Machine-learning estimates, not calculations

Compound, Symmetry, System, Method, Remark, Result
α-Al2O3, -, pair made of gallium incorporated on the aluminum sublattice and tin incorporated on the aluminum sublattice, ML-estimated hybrid DFT (HSE06), shallow levels aren't counted, transition level ε(+1/−1) measured from the VBM 5.77 eV
beta-Ga2O3, C2/m, pair made of lutetium incorporated on the gallium sublattice and molybdenum incorporated on the gallium sublattice, ML-hybrid DFT (HSE06), shallow levels aren't counted, transition level ε(+2/+1) measured from the VBM 2.03 eV
m-ZrO2, -, pair made of beryllium at an interstitial site and lithium at an interstitial site, ML-estimated hybrid DFT (HSE06), shallow levels aren't counted, transition level ε(+1/−1) measured from the VBM 4.84 eV
w-AlN, -, pair made of magnesium incorporated on the aluminum sublattice and chromium at an interstitial site, ML-predicted hybrid DFT (HSE06), shallow levels aren't counted, transition level ε(0/−1) measured from the VBM 4.52 eV
ZB GaAs, -, pair made of antimony incorporated on the gallium sublattice and potassium at an interstitial site, ML-estimated hybrid DFT (HSE06), shallow levels aren't counted, transition level ε(+3/+1) measured from the VBM 1.08 eV
α-quartz SiO2, P3_221, pair made of a missing silicon atom and copper at an interstitial site, ML-estimated hybrid DFT (HSE06), shallow levels aren't counted, transition level ε(+1/0) measured from the VBM 2.57 eV
tetragonal SnO, -, pair made of yttrium incorporated on the tin sublattice and zinc incorporated on the tin sublattice, ML-predicted hybrid DFT (HSE06), shallow levels aren't counted, transition level ε(+1/0) measured from the VBM 0.15 eV
monoclinic HfO2, P2_1/c, pair made of arsenic incorporated on the oxygen sublattice and tin incorporated on the hafnium sublattice, estimated hybrid DFT (HSE06), shallow levels aren't counted, transition level ε(+3/+1) measured from the VBM 2.18 eV
cubic ZnTe, -, pair made of arsenic incorporated on the zinc sublattice and a missing tellurium atom, ML-hybrid DFT (HSE06), shallow levels aren't counted, transition level ε(+3/+2) measured from the VBM 0.19 eV
wurtzite BeO, P63mc, B on Be's site next to Sb on Be's site, ML-estimated hybrid DFT (HSE06), shallow levels aren't counted, transition level ε(+2/0) measured from the VBM 5.67 eV
ordered Hf0.5Zr0.5O2, Pc, "pair made of carbon incorporated on the oxygen sublattice and manganese at an interstitial site, long-range-ordered alloy", estimated hybrid DFT (HSE06), shallow levels aren't counted, transition level ε(+8/+5) measured from the VBM 2.04 eV
wurtzite GaN, P6_3mc, pair made of manganese incorporated on the gallium sublattice and phosphorus incorporated on the nitrogen sublattice, ML-hybrid DFT (HSE06), shallow levels aren't counted, transition level ε(0/−1) measured from the VBM 2.12 eV